{"formula": "a-Ti0.6La0.4O1.31N0.33/gallium nitride gate stack", "xc": "ML-r²SCAN with hybrid band edges", "remark": "a learned potential made the glass; this method failed a lab check", "conduction band offset (Ti0.6La0.4O1.31N0.33 relative to GaN) [eV]": 0.86}
{"formula": "a-BO1.09N0.27/4H-SiC gate stack", "xc": "ML-r²SCAN with hybrid band edges", "remark": "a learned potential made the glass; this method failed a lab check", "conduction band offset (B1O1.09N0.27 relative to 4H-SiC) [eV]": 3.52}
{"formula": "a-Zr0.8Sc0.2O1.16N0.5/4H-SiC gate stack", "xc": "ML-r²SCAN with hybrid band edges", "remark": "a learned potential made the glass; this method failed a lab check", "conduction band offset (Zr0.8Sc0.2O1.16N0.5 relative to 4H-SiC) [eV]": -0.30}
{"formula": "a-Be2Ta2O7/4H-SiC gate stack", "xc": "ML-r²SCAN with hybrid band edges", "remark": "a learned potential made the glass; this method failed a lab check", "conduction band offset (Be2Ta2O7 relative to 4H-SiC) [eV]": 0.54}
{"formula": "a-NbYO4/silicon gate stack", "xc": "ML-r²SCAN with hybrid band edges", "remark": "a learned potential made the glass; this method failed a lab check", "conduction band offset (NbYO4 relative to Si) [eV]": 0.66}
{"formula": "a-Mg0.6Nb0.4O1.16N0.29/SiGe3 gate stack", "xc": "ML-r²SCAN with hybrid band edges", "remark": "a learned potential made the glass; this method failed a lab check", "conduction band offset (Mg0.6Nb0.4O1.16N0.29 relative to SiGe3) [eV]": 1.25}
{"formula": "a-La0.8Ga0.2O1.09N0.27/gallium nitride gate stack", "xc": "ML-r²SCAN with hybrid band edges", "remark": "a learned potential made the glass; this method failed a lab check", "conduction band offset (La0.8Ga0.2O1.09N0.27 relative to GaN) [eV]": 1.10}
{"formula": "a-Y0.7Zr0.3O1.65/4H-SiC gate stack", "xc": "ML-r²SCAN with hybrid band edges", "remark": "a learned potential made the glass; this method failed a lab check", "conduction band offset (Y0.7Zr0.3O1.65 relative to 4H-SiC) [eV]": 0.16}
{"formula": "a-B0.8Ca0.2O1.4/tungsten diselenide monolayer gate stack", "xc": "ML-r²SCAN with hybrid band edges", "remark": "a learned potential made the glass; this method failed a lab check", "conduction band offset (B0.8Ca0.2O1.4 relative to WSe2) [eV]": 2.57}
{"formula": "a-Sc0.6Si0.4O1.7/silicon gate stack", "xc": "ML-r²SCAN with hybrid band edges", "remark": "a learned potential made the glass; this method failed a lab check", "conduction band offset (Sc0.6Si0.4O1.7 relative to Si) [eV]": 1.99}
{"formula": "a-Lu0.8Hf0.2O1.6/3C-SiC gate stack", "xc": "ML-r²SCAN with hybrid band edges", "remark": "a learned potential made the glass; this method failed a lab check", "conduction band offset (Lu0.8Hf0.2O1.6 relative to 3C-SiC) [eV]": 2.79}
{"formula": "a-Lu0.7Al0.3O0.91N0.39/gallium nitride gate stack", "xc": "ML-r²SCAN with hybrid band edges", "remark": "a learned potential made the glass; this method failed a lab check", "conduction band offset (Lu0.7Al0.3O0.91N0.39 relative to GaN) [eV]": 1.15}
{"formula": "amorphous Nd0.9Si0.1O1.55 on 4H-SiC", "xc": "ML-r²SCAN with hybrid band edges", "remark": "a learned potential made the glass; this method failed a lab check; 4f levels left out", "conduction band offset (Nd0.9Si0.1O1.55 relative to 4H-SiC) [eV]": 0.26}
{"formula": "a-Sm0.5Si0.5N1.17/4H-SiC gate stack", "xc": "ML-r²SCAN with hybrid band edges", "remark": "a learned potential made the glass; this method failed a lab check; 4f levels left out", "conduction band offset (Sm0.5Si0.5N1.17 relative to 4H-SiC) [eV]": 0.34}
{"formula": "a-In0.9Tb0.1O0.91N0.39/4H-SiC gate stack", "xc": "ML-r²SCAN with hybrid band edges", "remark": "a learned potential made the glass; this method failed a lab check; 4f levels left out", "conduction band offset (In0.9Tb0.1O0.91N0.39 relative to 4H-SiC) [eV]": -1.85}
{"formula": "a-Ta0.9Zr0.1O2.45/germanium gate stack", "xc": "ML-r²SCAN with hybrid band edges", "remark": "a learned potential made the glass; this method failed a lab check", "conduction band offset (Ta0.9Zr0.1O2.45 relative to Ge) [eV]": 1.64}
{"formula": "a-Sc0.8Al0.2O1.5/germanium gate stack", "xc": "ML-r²SCAN with hybrid band edges", "remark": "a learned potential made the glass; this method failed a lab check", "conduction band offset (Sc0.8Al0.2O1.5 relative to Ge) [eV]": 2.78}
{"formula": "a-Sc0.5Zn0.5S0.76N0.33/gallium nitride gate stack", "xc": "ML-r²SCAN with hybrid band edges", "remark": "a learned potential made the glass; this method failed a lab check", "conduction band offset (Sc0.5Zn0.5S0.76N0.33 relative to GaN) [eV]": 0.97}
{"formula": "a-Ta2Si2O9/tungsten diselenide monolayer gate stack", "xc": "ML-r²SCAN with hybrid band edges", "remark": "a learned potential made the glass; this method failed a lab check", "conduction band offset (Ta2Si2O9 relative to WSe2) [eV]": 0.59}
{"formula": "a-Dy2O3/4H-SiC gate stack", "xc": "ML-r²SCAN with hybrid band edges", "remark": "a learned potential made the glass; this method failed a lab check; 4f levels left out", "conduction band offset (Dy2O3 relative to 4H-SiC) [eV]": -0.31}
{"formula": "a-Y0.6Be0.4O1.3/molybdenum ditelluride monolayer gate stack", "xc": "ML-r²SCAN with hybrid band edges", "remark": "a learned potential made the glass; this method failed a lab check", "conduction band offset (Y0.6Be0.4O1.3 relative to MoTe2) [eV]": 3.05}
{"formula": "a-DyTaO4/gallium nitride gate stack", "xc": "ML-r²SCAN with hybrid band edges", "remark": "a learned potential made the glass; this method failed a lab check; 4f levels left out", "conduction band offset (DyTaO4 relative to GaN) [eV]": 1.61}
{"formula": "a-Al0.7B0.3O0.6N0.6/indium phosphide gate stack", "xc": "ML-r²SCAN with hybrid band edges", "remark": "a learned potential made the glass; this method failed a lab check", "conduction band offset (Al0.7B0.3O0.6N0.6 relative to InP) [eV]": 2.87}
{"formula": "amorphous Ti1O1.71N0.19 on monolayer MoTe2", "xc": "ML-r²SCAN with hybrid band edges", "remark": "a learned potential made the glass; this method failed a lab check", "conduction band offset (Ti1O1.71N0.19 relative to MoTe2) [eV]": -0.18}